# Surrogate-model predictions for known or invented materials (not first-principles results)

With ML-r2SCAN+rVV10, we obtain for the (111) surface of Mg2Sn [Fm-3m] an E_vac − E_VBM of 3.5 eV. With ML-r2SCAN, we obtain for NiGeO3 (10-14) [R-3c] an E_vac − E_VBM of 6.7 eV. Calculations on Pb5ZrMo4O15 (110) [Cmm2] with ML-r2SCAN+rVV10 yield an E_vac − E_VBM of 4.2 eV. With ML-r2SCAN, we obtain for ordered Ga0.5In0.5P (10-11) [R3m] an E_vac − E_VBM of 5.3 eV. With ML-r2SCAN, we obtain for SmBiO2Br2 (110) [P4mm] (remark: 4f levels left out) an E_vac − E_VBM of 6.6 eV. With ML-r2SCAN, we obtain for Cd2Rb3Br7 (010) [Cmc21] an E_vac − E_VBM of 6.2 eV. Calculations on Sc2(CO3)3 (110) [I213] with ML-r2SCAN yield an E_vac − E_VBM of 7.9 eV. With ML-r2SCAN+rVV10, we obtain for Li2AgTaTe4 (100) [P-42m] an E_vac − E_VBM of 4.4 eV. Calculations on the (001) surface of CrSF [Pmmn] with ML-r2SCAN+rVV10 yield an E_vac − E_VBM of 6.8 eV. With ML-r2SCAN, we obtain for K2PbIn2O6 (110) [C2/m] an E_vac − E_VBM of 5.0 eV. Calculations on Na3AgSe2 (11-20) [R-3c] with ML-r2SCAN yield an E_vac − E_VBM of 3.9 eV. Calculations on the (0001) surface of Fe4Al2O9 [P-3c1] with ML-r2SCAN+rVV10 yield an E_vac − E_VBM of 5.2 eV. Calculations on Zn3Ca3HfSn5O18 (011) [P21/m] with ML-r2SCAN yield an E_vac − E_VBM of 6.0 eV. With ML-r2SCAN, we obtain for the (10-14) surface of Sc2Mo3O12 [R-3c] an E_vac − E_VBM of 8.1 eV. Calculations on Hg2Cd2TeSe3 (101) [C2] with ML-r2SCAN+rVV10 yield an E_vac − E_VBM of 5.6 eV. Calculations on the (010) surface of CsErZnS3 [Cmcm] with ML-r2SCAN (remark: 4f levels left out) yield an E_vac − E_VBM of 3.1 eV. With ML-r2SCAN+rVV10, we obtain for Ti6Sn2GeO15 (010) [C2/c] an E_vac − E_VBM of 5.3 eV. With ML-r2SCAN, we obtain for CaSi3O7 (101) [P21/c] an E_vac − E_VBM of 6.6 eV. With ML-r2SCAN, we obtain for the (11-1) surface of CdCa3Lu8O16 [C2/c] an E_vac − E_VBM of 5.1 eV. With ML-r2SCAN+rVV10, we obtain for NaSn2O3(OH)3 (110) [Pnma] an E_vac − E_VBM of 6.5 eV. Calculations on ordered AlSb0.5As0.5 (110) [I-42d] with ML-r2SCAN yield an E_vac − E_VBM of 5.3 eV. With ML-r2SCAN, we obtain for Li2TiN2 (106) [I-42d] an E_vac − E_VBM of 3.5 eV. With ML-r2SCAN+rVV10, we obtain for Cd4Te2SeS (132) [I-4] an E_vac − E_VBM of 5.8 eV. Calculations on AgZnGaS3 (130) [C2221] with ML-r2SCAN yield an E_vac − E_VBM of 6.1 eV.